Task: estimate the ML-r²SCAN+rVV10 result for tetragonal RuO<sub>2</sub>(110) covered by rhombohedral PdCoO<sub>2</sub>(01-12).
Answer: ΔΦ (PdCoO<sub>2</sub> relative to RuO<sub>2</sub>) -0.47 eV

Task: estimate the ML-r²SCAN result for the V<sub>Te</sub><sup>0</sup> defect in SrGa<sub>2</sub>Te<sub>4</sub> (Cccm) (Te-rich).
Answer: ΔM<sub>tot</sub> 0.01 μB

Q: What does ML-r²SCAN+rVV10 give for CaLu2Te4 (Pnma)?
A: The maximum phonon gap width Δω<sub>max</sub> is 3 1/cm.

Task: estimate the ML-r²SCAN result for Sc<sub>4</sub>PtIn<sub>3</sub> (R-3m).
Answer: interband imaginary permittivity ε″ at 5 eV 10.6

Q: What does ML-r²SCAN+rVV10 give for AgMg(110)/CdF<sub>2</sub>(110) (remark: this method failed a lab check)?
A: The equilibrium wetting angle θ<sub>eq</sub> is 62 deg.

Task: estimate the ML-r²SCAN result for ordered Hf<sub>0.25</sub>Ti<sub>0.75</sub>O<sub>2</sub> (P1).
Answer: predicted smallest direct gap including spin–orbit coupling (SOC) 3.04 eV

Q: What does ML-HSE06 give for Tl<sub>2</sub>RhIrS<sub>4</sub> (R-3m)?
A: The predicted SOC-corrected band gap is 0.75 eV.

Task: estimate the ML-r²SCAN result for LaLiSbF (P4/nmm).
Answer: effective mass of holes in the a–b plane 0.34 m₀

Task: estimate the ML-r²SCAN result for ordered Mg<sub>0.5</sub>Zn<sub>0.5</sub>S (R3m) (at 300 K).
Answer: thermal-conductivity-weighted median phonon group velocity 2.99 km/s

Task: estimate the ML-r²SCAN+rVV10 result for Cu3Au(111) on ZrO2(210) (polar orthorhombic hafnia structure).
Answer: interface distance d<sub>int</sub> 1.94 Å

Task: estimate the ML-r²SCAN result for KLaCu<sub>2</sub>As<sub>2</sub> (P-3m1).
Answer: mass per unit volume 5.58 g/cm³

Task: estimate the ML-r²SCAN+rVV10 result for rhombohedral Sr<sub>2</sub>NBr(0001) covered by tetragonal Mo<sub>5</sub>Si<sub>3</sub>(100).
Answer: shortest distance across the interface 2.56 Å

Q: What does ML-r²SCAN+rVV10 give for Rb2ZnBr4 (Pnma)?
A: The highest lattice vibrational frequency is 245 1/cm.

Q: What does ML-r²SCAN with HSE06 band edges give for VNi3 on SiGe(110) (remark: this method failed a lab check)?
A: The Schottky barrier Φ<sub>p</sub> is 0.34 eV.

Q: What does ML-r²SCAN+U give for Y2Al3Bi6Mo3O24 (P1)?
A: The maximum on-site magnetic moment is 0.57 μB.

Task: estimate the ML-r²SCAN+rVV10 result for hexagonal Sc<sub>5</sub>Ge<sub>3</sub>(10-10) covered by cubic PrMg<sub>2</sub>(110).
Answer: shortest distance across the interface 2.77 Å

Q: What does ML-r²SCAN give for TiW<sub>7</sub> (P4/mmm)?
A: The L* value is 79.2.

Q: What does ML-r²SCAN give for Hf<sub>4</sub>CoC<sub>2</sub> (Cmcm)?
A: The elastic anisotropy (universal index) is 0.102.

Q: What does ML-r²SCAN give for CoRhIr2 (Cm)?
A: The mean sound speed is 3.43 km/s.

Task: estimate the ML-r²SCAN result for ScTaC2 (R-3m).
Answer: mass per unit volume 8.90 g/cm³

Q: What does ML-r²SCAN give for Nb<sub>3</sub>Cu (R-3m)?
A: The Young's modulus is 126 GPa.

Task: estimate the ML-r²SCAN result for Bi<sub>4</sub>In<sub>2</sub>O (I4/mmm).
Answer: width of the hyperbolic frequency range 0.000 eV

Task: estimate the ML-r²SCAN+rVV10 result for K2Be2AsP (Cm).
Answer: energy spacing of the two uppermost valence bands 0.159 eV

Q: What does ML-r²SCAN+rVV10 give for C<sub>6</sub>H<sub>2</sub>NCl<sub>5</sub> (Cc)?
A: The density of states effective mass for electrons is 4.8 m₀.